## OSe2Y2 in P21/c, (10-2) slab
ML-r2SCAN results
IP: 5.6 eV

## S5Sn4 in C2/m, Sn/S site exchange, charge: 0
ML-r2SCAN+rVV10 results
total energy change on exchanging the positions of two nearby atoms: 2.4 eV

## junction between AlSb and Al0.8125Ga0.1875As0.75Sb0.25, strained to GaSb (110)
ML-HSE06+SOC results
remark: this method failed a lab check
valence-band offset (AlSb minus Al0.8125Ga0.1875As0.75Sb0.25): 0.2 eV

## Ca3MgO6Os in R-3c, Mg-site vacancy
ML-DD-RSH-CAM results
remark: further charges may be stable
acceptor ionization energy (0/-1): 1.2 eV

## BaO6Sb2 in P-31m, 300 K
ML-r2SCAN results
lattice thermal conductivity without isotope scattering: 8 W/(m·K)

## Y4N2SeS2 in Cm
ML-r2SCAN results
enthalpy of formation: -2.2 eV/atom

## crystalline AlMo on amorphous SiO2
ML-r2SCAN results
remark: a learned potential made the glass
ideal work of separation with unrelaxed surfaces: 1.2 J/m²

## KTa0.25Nb0.75O3/Ba0.5Pb0.5Zr0.75Hf0.25O3 on LaScO3(001)
an ML model of a dielectric-dependent hybrid+SOC results
remark: this method failed a lab check
conduction-band offset (Ba0.5Pb0.5Zr0.75Hf0.25O3 minus KTa0.25Nb0.75O3): 1.6 eV